ML estimates for materials that may not exist (not first-principles results)

ML-r²SCAN+rVV10 with HSE06 band edges predicts that Cmc21 K2Se3(110) on I-42d CuAlS2(101) has a valence offset (film less substrate) of 0.1 eV. ML-r²SCAN+rVV10 with HSE06 band edges gives I4/mmm Ba2PbO4(110) on P42/mnm SnO2(100), fit 2 a valence offset (film less substrate) of 1.1 eV. ML-r²SCAN+rVV10 with HSE06 band edges predicts that Fd-3m Si(100) deposited on I4_1/amd HfSiO4(101) has a valence offset (film less substrate) of 3.8 eV. ML-r²SCAN+rVV10 with HSE06 band edges gives Fm-3m CaF2(110) deposited on P2_13 FeSi(100) a valence offset (film less substrate) of -5.3 eV. ML-r²SCAN+rVV10 with HSE06 band edges gives P6_3/mmc WSe2(0001) deposited on R3m RbIO3(11-20) a valence offset (film less substrate) of 1.6 eV. ML-r²SCAN+rVV10 with HSE06 band edges predicts that Fm-3m K2Te(110) deposited on P4/nmm WO3(001) has a valence offset (film less substrate) of 1.8 eV. ML-r²SCAN+rVV10 with HSE06 band edges gives Fm-3m CaF2(111) deposited on Fd-3m Ge(110), lattice match 2 a valence offset (film less substrate) of -5.9 eV. ML-r²SCAN+rVV10 with HSE06 band edges gives Pnma PbCl2(100) on P42/mnm NiF2(110), fit 2 a valence offset (film less substrate) of 0.6 eV. ML-r²SCAN+rVV10 with HSE06 band edges gives R-3m NaTmS2(10-14) deposited on Fd-3m Ge(110) (remark: 4f levels left out) a valence offset (film less substrate) of -2.4 eV. ML-r²SCAN+rVV10 with HSE06 band edges gives P-3m1 CaCd2P2(10-11) on P63/mmc WSe2(0001) a valence offset (film less substrate) of 0.9 eV. ML-r²SCAN+rVV10 with HSE06 band edges predicts that F-43m InSb(110) deposited on P4_2/mnm TiO2(100) has a valence offset (film less substrate) of 2.9 eV. ML-r²SCAN+rVV10 with HSE06 band edges gives R-3m RbLaO2(0001) on Immm Rb2PtS2(011) a valence offset (film less substrate) of -0.7 eV.